Within ML-r2SCAN, Sc₄Ag₃ [I4/mmm] is found to have a visible transmittance T_vis at a film thickness of 10 nm of 29.0 %.